compound	space group	case	method	result
Ag3Au3V2Te8	No. 160	temperature: 300	ML-r2SCAN+rVV10	isotropic average of the lattice thermal conductivity tensor at room temperature without isotopic disorder (phonon Boltzmann equation, r2SCAN meta-GGA) 0.85 W/(m·K)
ZrRh5Ga4	No. 76	-	an ML model of the bands' velocities (r2SCAN, with PBEsol's spin-orbit correction)	unscreened plasma frequency ω_p from the r²SCAN functional 3.09 eV
Ti2Ni2Rh	No. 139	-	ML-r2SCAN	predicted bandgap energy 0.00 eV
Mg2Ti5Hg2B8Pb4(101)	No. 9	-	ML-r2SCAN	work function 4.11 eV
Sr2YIn3	Cmmm	In migration by the vacancy mechanism, path: the easiest	ML-r2SCAN on a learned potential's paths	activation energy for migration 0.87 eV
Ga18Si3Ag4GeBi8Au6	No. 12	-	ML-r2SCAN	E_f -0.03 eV per atom
P-3m1 MgBe2N2(10-11) on Pm-3m BaZrO3(100)	-	-	ML-r2SCAN+rVV10 with HSE06 band edges	VBO (MgBe2N2 − BaZrO3) 2.12 eV
Cs2Th9Te3O26	Pmn21	(010) surface	ML-r2SCAN	IP 3.29 eV